Formula & Symmetry & Method & Remark & Result \\
\hline
Ba2B3Co2 & Cmmm & ML-DFT-r2SCAN & - & plasma frequency 2.38 eV \\
Pm-3m ScPd3(100) on Pnma YScO3(100) & - & ML-r2SCAN+rVV10 with HSE06 band edges & this method failed a lab check & n-type Schottky barrier 2.45 eV \\
Ag2MnSiO4 & Pc & ML-r2SCAN+rVV10 & without LO-TO splitting & maximum zone-center phonon frequency (no LO-TO splitting) 922 cm-1 \\
SiMoO2 & P2/c & ML-r2SCAN+U+rVV10 & - & compression modulus 143 GPa \\